Estimated by a model fitted to DFT

estimated r2SCAN+rVV10 predicts that Cmcm NiB(111) on I41/a SrAu2O4(100) (remark: this method failed a lab check: work of separation) has a separation work of 3.15 J/m2.
estimated r2SCAN+rVV10 gives F-43m LiAlSi(110) on Fd-3m Ge(100) a separation work of 1.67 J/m2.
estimated r2SCAN+rVV10 gives P21/m MoTe2 (001) deposited on C2/c Nb2O5 (001) (remark: this method failed a lab check: work of separation) a separation work of 0.29 J/m2.
estimated r2SCAN+rVV10 predicts that P42/mnm SnO2 (100) deposited on Pbam Bi2Al4O9 (100) has a separation work of 0.48 J/m2.
estimated r2SCAN+rVV10 predicts that Pm-3m ZrRu(110) on I4/mcm V5Si3(110) has a separation work of 4.36 J/m2.
estimated r2SCAN+rVV10 gives R-3m RbErS2 (0001) deposited on P-3m1 CaI2 (0001) a separation work of 0.16 J/m2.
estimated r2SCAN+rVV10 gives Pm-3m MgAu (111) deposited on Fd-3m YPt2 (100) a separation work of 2.5 J/m2.
estimated r2SCAN+rVV10 predicts that Pm-3m FeRh (111) deposited on P6/mmm YCu5 (11-21) has a separation work of 3.24 J/m2.
estimated r2SCAN+rVV10 gives Fm-3m Rh2P (110) deposited on Pm-3m NbRh3 (111) a separation work of 3.86 J/m2.
estimated r2SCAN+rVV10 predicts that R-3m B6O (01-12) deposited on Pnma SrCaSn (001) has a separation work of 1.68 J/m2.
estimated r2SCAN+rVV10 gives Ia-3 Pr2O3 (110) deposited on Fddd RuAl2 (111) a separation work of 1.75 J/m2.
estimated r2SCAN+rVV10 gives R-3m PtTe (0001) deposited on P63/mmc MoSe2 (0001) (remark: this method failed a lab check: work of separation) a separation work of 0.35 J/m2.
estimated r2SCAN+rVV10 gives P63/mmc Li3As (0001) deposited on Fm-3m CeO2 (111) a separation work of 0.97 J/m2.
estimated r2SCAN+rVV10 predicts that Cmcm YGe3 (010) deposited on Pnnm Bi2O2S (110) (remark: this method failed a lab check: work of separation) has a separation work of 2.12 J/m2.
estimated r2SCAN+rVV10 predicts that Fm-3m YSe (100) deposited on Fdd2 Y3Ge5 (010) has a separation work of 1.2 J/m2.
estimated r2SCAN+rVV10 predicts that P4/nmm InBi (001) deposited on Fm-3m ZrN (100) has a separation work of 1.03 J/m2.
estimated r2SCAN+rVV10 gives P6222 TaGe2 (10-10) deposited on Pm-3m PrCd (110) a separation work of 2.52 J/m2.
estimated r2SCAN+rVV10 predicts that Pbam PbZrO3 (001) deposited on I-42d AgAlS2 (101) has a separation work of 1.48 J/m2.
estimated r2SCAN+rVV10 gives Pt (111) deposited on C40-type VSi2 (0001) (remark: this method has passed no lab check, and failed one on pairs that react) an ideal work of separation (W_sep) of 4.76 J/m2.
estimated r2SCAN+rVV10 predicts that I4/mmm NbGa3(001) on Pa-3 PtAs2(100) (remark: this method failed a lab check: work of separation) has a separation work of 2.28 J/m2.
estimated r2SCAN+rVV10 predicts that Cmcm CaAg(111) on P-3m1 Ta2C(01-11) has a separation work of 2.09 J/m2.
estimated r2SCAN+rVV10 gives I4/mcm CuAl2 (110) deposited on I4/mmm TiAl3 (101) a separation work of 2.91 J/m2.
estimated r2SCAN+rVV10 predicts that P6/mmm ZrB2 (11-20) deposited on C2/c Pd5B2 (100) has a separation work of 3.68 J/m2.
estimated r2SCAN+rVV10 predicts that Fm-3m Pt (111) deposited on R-3 MgTiO3 (01-12) (remark: this method failed a lab check: work of separation) has a separation work of 1.64 J/m2.
estimated r2SCAN+rVV10 predicts that P3221 SiO2(10-11) on P212121 ZnO2H2(001) has a separation work of 2.31 J/m2.
estimated r2SCAN+rVV10 predicts that P6/mmm LaCu2 (10-11) deposited on Fm-3m LiBr (100) (remark: this method failed a lab check: work of separation) has a separation work of 0.44 J/m2.
estimated r2SCAN+rVV10 gives Pm-3m RbHgF3 (100) deposited on P-4m2 HgCdTe2 (001) [zincblende (100)] a separation work of 0.54 J/m2.
estimated r2SCAN+rVV10 predicts that P-6m2 WC (11-20) deposited on Fm-3m NiSi2 (111) has a separation work of 3.26 J/m2.
estimated r2SCAN+rVV10 gives Pm-3m Ni3Si(110) on P63/mmc BN(0001) (remark: this method failed a lab check: work of separation) a separation work of 1.1 J/m2.
estimated r2SCAN+rVV10 gives P-3m1 PtTe2 (0001) deposited on Pm-3m TbZn (110) a separation work of 1.64 J/m2.
estimated r2SCAN+rVV10 gives P21/m ZrTe3 (001) deposited on Pbcn FeAl3Si2 (001) a separation work of 1 J/m2.
estimated r2SCAN+rVV10 gives Cc Ga2Se3 (010) deposited on P212121 KAs (001) a separation work of 0.77 J/m2.